Estimates, from a fitted model

"Ti0.92Ni1.08 (Pm-3m)","ML-estimated elastic constant c44","41 gigapascals"
"Ir0.05Ru0.95","ML-estimated elastic constant c44","210 gigapascals"